ML-DFT (r2SCAN) predicts that FePS (P2/m) (remark: without LO-TO splitting) has a highest Γ-point phonon frequency of 488 1/cm. ML-DFT (r2SCAN) gives Sr4TaVN6 (Cmc21) (remark: without LO-TO splitting) a highest Γ-point phonon frequency of 907 1/cm. ML-r2SCAN+rVV10 predicts that the calcium strontium silver arsenide CaSrAg$_{2}$As$_{2}$ (P-3m1) (remark: without LO-TO splitting) has a highest Γ-point phonon frequency of 204 1/cm. ML-r2SCAN+U predicts that the radium calcium manganese oxide Ra$_{4}$Ca$_{3}$MnO$_{8}$ (R-3m) (remark: without LO-TO splitting) has a highest Γ-point phonon frequency of 464 1/cm. ML-r2SCAN+U gives Na$_{4}$FeSbO$_{6}$ (C2) (remark: without LO-TO splitting) a highest Γ-point phonon frequency of 606 1/cm. ML-DFT (r2SCAN) gives the magnesium gallium fluoride MgGa$_{2}$F$_{6}$ (C2/c) (remark: without LO-TO splitting) a highest Γ-point phonon frequency of 616 1/cm. ML-r2SCAN+U gives Ca$_{4}$MnSb$_{3}$O$_{12}$ (Im-3m) (remark: without LO-TO splitting) a highest Γ-point phonon frequency of 698 1/cm. ML-PBE0 predicts that the lutetium copper hafnium fluoride LuCu$_{2}$Hf$_{2}$F$_{15}$ (R3c) (remark: without LO-TO splitting) has a highest Γ-point phonon frequency of 670 1/cm. ML-DFT (r2SCAN) gives the yttrium cadmium molybdenum oxide Y$_{4}$CdMo$_{3}$O$_{16}$ (P2/c) (remark: without LO-TO splitting) a highest Γ-point phonon frequency of 879 1/cm. ML-DFT (r2SCAN) predicts that the calcium praseodymium tantalum nitride Ca$_{2}$PrTaN$_{4}$ (Pmn2$_{1}$) (remark: without LO-TO splitting) has a highest Γ-point phonon frequency of 797 1/cm. ML-r2SCAN+U gives BeSbVSe$_{6}$ (P-31c) (remark: without LO-TO splitting) a highest Γ-point phonon frequency of 430 1/cm. ML-DFT (r2SCAN) predicts that Ba$_{3}$Mg$_{4}$Cd$_{3}$Hg$_{2}$S$_{12}$ (I-42m) (remark: without LO-TO splitting) has a highest Γ-point phonon frequency of 383 1/cm.